ML estimates for known or invented materials:

Calculations on a C-on-O substitution (C_O) in Zr₅Cs₄O₁₂ (P-3m1, #164) with ML-r2SCAN with HSE06 band edges (remark: further charges may be stable) yield a (1+/0) level relative to the valence band maximum of 2.88 eV.
Calculations on a neutral vacant S site (Va_S) in ZnTi₂BaSe₃S₂O₁₅ (R-3m, #166) (S-rich conditions) with ML-r2SCAN+rVV10 yield a defect formation enthalpy ΔHf of 5.54 eV.
Calculations on AgCaP (P6₃mc, #186) with ML-r²SCAN yield a conduction-band effective mass of 0.28 m₀.
Calculations on the RuAl(110)/rutile-type SiO₂(100) interface with ML-r2SCAN+rVV10 with HSE06 band edges yield an electron barrier height of 2.64 eV.
Calculations on antisite Se on the Mg sublattice (Se_Mg) in ordered MgTe₀.₅Se₀.₅ (P3m1, #156) (at the allowed chemical potentials that minimize its formation energy) with ML-r2SCAN+rVV10 with HSE06 band edges (remark: further charges may be stable) yield a defect formation energy at mid-gap of 2.56 eV.
Calculations on a (102) slab of Hf₇Mo (P4/mmm, #123) with ML-r2SCAN+rVV10 yield a surface energy γ of 2.21 J/m^2.
Calculations on SrSn₀.₅Ti₀.₅O₃/CaHfO₃, pseudomorphic on KTaO₃(001) with an ML model of a dielectric-dependent hybrid + spin-orbit coupling (remark: this method failed a lab check) yield an Ec(CaHfO₃) - Ec(SrSn₀.₅Ti₀.₅O₃) of 1.41 eV.
With ML-r²SCAN, we obtain for P₄Se₈₇Te₉ glass (remark: a learned potential made the glass) a low-frequency dielectric constant of 10.6.